Calculated results with some random noise added

At the approximate HSE06 level, a complex of W in place of one Hf atom and an Y atom occupying a Zr site in Hf0.5Zr0.5O2 in hafnia's polar orthorhombic form, with Hf and Zr in alternate (001) planes (remark: some electrons of W_Hf–Y_Zr(-5) may be the host's own; some electrons of W_Hf–Y_Zr(-7) may be the host's own; W_Hf–Y_Zr(-7) may not be converged) shows a ε(-5/-7) referenced to the valence band edge of 5.68 eV.